These calculated values have been blurred a little, so none is exact.

Q: What is the approximate HSE06 migration barrier (in all three dimensions) for Cu interstitial migration in SrTiO₃ (I4/mcm, no. 140, tetragonal, 2+ charge state, unpaired electrons: 1)? A: about 1.8 eV.
The approximate r2SCAN value of the migration barrier (in all three dimensions) for diffusion of the Sn_Ga-V_Ga complex in GaAs (2- charge state) is about 2.3 eV.
For the migration barrier (in all three dimensions) of Br migration by the interstitial mechanism in ZnSe (F-43m, zinc-blende, charge -1), approximate HSE06 yields about 0.29 eV.
The approximate HSE06 prediction for the migration barrier (in all three dimensions) of Cu migration by the interstitial mechanism in ZnSe (F-43m, zinc-blende, charge +1) is about 0.1 eV.
If you need the migration barrier (in all three dimensions) for vacancy-mediated vanadium diffusion on the Al sublattice in Al, approximate r2SCAN gives about 1.46 eV.
For As interstitial migration in In₂O₃ (Ia3̄, no. 206, bixbyite, 3+ charge state), the migration barrier (in all three dimensions) at the approximate r2SCAN level of theory is 1.55 eV.
If you need the migration barrier (in all three dimensions) for Zr interstitial migration in Y₂O₃ (Ia3̄, no. 206, bixbyite, 2+ charge state) (remark: If the spin changes on the way, to 2 unpaired electrons, the barrier in r2SCAN could be as low as 2.01 eV; If the spin changes on the way, to 2 unpaired electrons, the barrier in HSE06 could be as low as 1.94 eV), approximate r2SCAN gives 2.0 eV.
With approximate r2SCAN, the migration barrier (within the (0 0 1) plane) for S interstitial migration in SnO (P4/nmm, no. 129, tetragonal, neutral charge state) is 0.58 eV.
Evaluating the migration barrier (in all three dimensions) for Ca migration by the vacancy mechanism in BAs (F-43m, zinc-blende, on B's site, paired with a vacancy of B, charge -4) (remark: The guest and the vacancy have formal charges of one sign, so they may repel, and be kept together only by the definition; The r2SCAN search in 216 sites also met a path whose top is at only about 3.2 eV) with approximate HSE06 gives 4.25 eV.
We report the approximate HSE06 migration barrier (in all three dimensions) for C interstitial migration in Y₃Al₅O₁₂ (Ia3̄d, no. 230, garnet, 2- charge state) as 1.44 eV.
Approximate r2SCAN migration barrier (in all three dimensions) for Pd migration by the interstitial mechanism in ZnO (P63mc, wurtzite, charge 0): about 1.11 eV.
